Approximate values from a learned model for possibly hypothetical materials (not simulated directly)

formula  functional  remark  result
zinc selenide–GaAsSb (Sb content 18.75%) heterointerface, pseudomorphic on ZnS0.3125Se0.6875(001)  ML-HSE06 with spin–orbit coupling  this method failed a lab check  Ec(GaAs0.8125Sb0.1875) - Ec(ZnSe) -0.05 eV
InAlP (In content 31.25%)–In0.5Al0.0625Ga0.4375As0.1875P0.8125 heterointerface, pseudomorphic on GaAs(110)  ML-HSE06 with spin–orbit coupling  this method failed a lab check  Ec(In0.5Al0.0625Ga0.4375As0.1875P0.8125) - Ec(In0.3125Al0.6875P) 0.06 eV
CdSeTe (Te content 93.75%)–cadmium telluride heterointerface, pseudomorphic on CdTe(001)  ML-HSE06 with spin–orbit coupling  this method failed a lab check  Ec(CdTe) - Ec(CdSe0.0625Te0.9375) 0.08 eV
ZnCdTe (Zn content 6.25%)–CdS0.1875Se0.0625Te0.75 heterointerface, pseudomorphic on MgTe(110)  ML-HSE06 with spin–orbit coupling  this method failed a lab check  Ec(CdS0.1875Se0.0625Te0.75) - Ec(Zn0.0625Cd0.9375Te) -0.37 eV
AlAs0.25P0.75/Al0.375Ga0.625P on GaAs(110)  ML-HSE06 with spin–orbit coupling  this method failed a lab check  Ec(Al0.375Ga0.625P) - Ec(AlAs0.25P0.75) 0.20 eV
In0.0625Al0.375Ga0.5625Sb/InAs on InAs(110)  ML-HSE06 with spin–orbit coupling  this method failed a lab check  Ec(InAs) - Ec(In0.0625Al0.375Ga0.5625Sb) -1.21 eV
In0.6875Ga0.3125As0.5P0.5–aluminum arsenide heterointerface, pseudomorphic on InP(001)  ML-HSE06 with spin–orbit coupling  this method failed a lab check  Ec(AlAs) - Ec(In0.6875Ga0.3125As0.5P0.5) 0.48 eV
In0.5Al0.5As0.75P0.25–indium phosphide heterointerface, pseudomorphic on GaAs(001)  ML-HSE06 with spin–orbit coupling  this method failed a lab check  Ec(InP) - Ec(In0.5Al0.5As0.75P0.25) -0.38 eV
InGaP (In content 6.25%)–ZnSSe (Se content 93.75%) heterointerface, pseudomorphic on GaP(001)  ML-HSE06 with spin–orbit coupling  this method failed a lab check  Ec(ZnS0.0625Se0.9375) - Ec(In0.0625Ga0.9375P) -0.10 eV
In0.125Al0.6875Ga0.1875N–CdZnO (Cd content 18.75%) heterointerface, pseudomorphic on AlN(0001)  ML-HSE06 with spin–orbit coupling  this method failed a lab check  Ec(Cd0.1875Zn0.8125O) - Ec(In0.125Al0.6875Ga0.1875N) -1.18 eV
In0.9375Al0.0625As0.875Sb0.125–GaAsSb (Sb content 81.25%) heterointerface, pseudomorphic on AlAs0.5625Sb0.4375(001)  ML-HSE06 with spin–orbit coupling  this method failed a lab check  Ec(GaAs0.1875Sb0.8125) - Ec(In0.9375Al0.0625As0.875Sb0.125) 0.75 eV
AlAs0.875P0.125/Sn on Si0.25Ge0.75(001)  ML-HSE06 with spin–orbit coupling  this method failed a lab check  Ec(Sn) - Ec(AlAs0.875P0.125) 0.04 eV